Machine-learning estimates, not calculations

| compound | space group | system | functional | migration barrier [eV] |
|---|---|---|---|---|
| diamond-cubic C | Fd3̄m, No. 227 | vacancy-mediated Li diffusion on the C sublattice, q = -1 | ML-estimated DFT-r2SCAN | 7.45 |
| bcc Nb | Im3̄m, No. 229 | vacancy-mediated Cr diffusion on the Nb sublattice | ML-estimated DFT-r2SCAN | 1.05 |
| wurtzite ZnO | P6₃mc, No. 186 | vacancy-mediated As diffusion on the O sublattice, q = -1 | ML-estimated DFT-r2SCAN | 2.9 |
| monoclinic ZrO₂ | P2₁/c, No. 14 | Snᵢ diffusion, q = +2 | ML-estimated DFT-r2SCAN | 2.48 |
| 3C-SiC | F4̄3m, No. 216 | vacancy-mediated As diffusion on the C sublattice, q = +1 | ML-estimated DFT-r2SCAN | 5.39 |
| Al2O3 | R-3c | Fe migration by the interstitial mechanism, corundum, charge 0 | surrogate DFT-HSE06 | 2.11 |
| rock-salt MgO | Fm3̄m, No. 225 | vacancy-mediated Se diffusion on the O sublattice, q = +2 | surrogate DFT-HSE06 | 2.76 |
| SiO2 | P3221 | N migration by the vacancy mechanism, α-quartz, on O's site, paired with a vacancy of O, charge 0 | ML-estimated DFT-HSE06 | 4.67 |
| zinc-blende BAs | F4̄3m, No. 216 | interstitial vanadium diffusion, q = 0 | estimated DFT-HSE06 | 2.5 |
| zinc-blende GaSb | F4̄3m, No. 216 | vacancy-mediated Ta diffusion on the Ga sublattice, q = -2 | ML-estimated DFT-r2SCAN | 1.88 |
| HfO2 | Pca21 | N migration by the interstitial mechanism, polar orthorhombic, charge +5 | ML-predicted DFT-HSE06 | 1.12 |
| cuprite Cu₂O | Pn3̄m, No. 224 | Geᵢ diffusion, q = +4 | ML-predicted DFT-r2SCAN | 0.89 |
| rock-salt TaC | Fm3̄m, No. 225 | vacancy-mediated Sn diffusion on the C sublattice | ML-DFT-r2SCAN | 4.78 |
| zinc-blende AlAs | F4̄3m, No. 216 | Pdᵢ diffusion, q = 0 | estimated DFT-r2SCAN | 0.42 |
| zinc-blende ZnSe | F4̄3m, No. 216 | Gaᵢ diffusion, q = +1 | ML-predicted DFT-r2SCAN | 0.97 |
| SnO2 | P42/mnm | Mo migration by the interstitial mechanism, rutile, charge +1 | surrogate DFT-HSE06 | 1.2 |
| diamond-cubic Si | Fd3̄m, No. 227 | vacancy-mediated Cu diffusion on the Si sublattice, q = -1 | ML-estimated DFT-r2SCAN | 1.3 |
| zinc-blende CdTe | F4̄3m, No. 216 | vacancy-mediated Mn diffusion on the Cd sublattice, q = -2 | estimated DFT-HSE06 | 1.28 |
| wurtzite BeO | P6₃mc, No. 186 | Crᵢ diffusion, q = +1 | estimated DFT-r2SCAN | 1.47 |
| zinc-blende InP | F4̄3m, No. 216 | Zrᵢ diffusion, q = +2 | surrogate DFT-r2SCAN | 1.59 |
| rhombohedral YOF | R3̄m, No. 166 | vacancy-mediated As diffusion on the Y sublattice, q = -3 | ML-estimated DFT-HSE06 | 2.83 |
| diamond-cubic Ge | Fd3̄m, No. 227 | vacancy-mediated W diffusion on the Ge sublattice, q = -2 | estimated DFT-r2SCAN | 1.68 |
| zinc-blende GaAs | F4̄3m, No. 216 | vacancy-mediated W diffusion on the Ga sublattice, q = 0 | ML-estimated DFT-r2SCAN | 2.19 |
| hcp Ru | P6₃/mmc, No. 194 | vacancy-mediated O diffusion on the Ru sublattice | ML-predicted DFT-r2SCAN | 1.65 |
| LaAlO3 | R-3c | Sc migration by the interstitial mechanism, rhombohedral, charge +1 | ML-DFT-r2SCAN | 1.25 |
| ordered zinc-blende SiGe | F4̄3m, No. 216 | Agᵢ diffusion, q = 0 | ML-predicted DFT-r2SCAN | 0.5 |
| bulk 2H-WS₂ | P6₃/mmc, No. 194 | Scᵢ diffusion, q = +3 | ML-DFT-HSE06 | 1.3 |
| rhombohedral LiTaO₃ | R3c, No. 161 | Nᵢ diffusion, q = -1 | surrogate DFT-r2SCAN | 0.97 |
| bcc Mo | Im3̄m, No. 229 | vacancy-mediated Nb diffusion on the Mo sublattice | estimated DFT-r2SCAN | 1.51 |
| In2O3 | Ia-3 | Nb migration by the interstitial mechanism, bixbyite, charge +4 | ML-DFT-r2SCAN | 1.69 |
| TiO2 | P42/mnm | Cr migration by the interstitial mechanism, rutile, charge +1 | ML-estimated DFT-r2SCAN | 1.21 |
| zinc-blende ZnTe | F4̄3m, No. 216 | Siᵢ diffusion, q = +2 | ML-predicted DFT-r2SCAN | 0.74 |